rhombohedral Y2Zn7 (R-3m)
functional: ML-r2SCAN
ε2^inter(3 eV): 14.8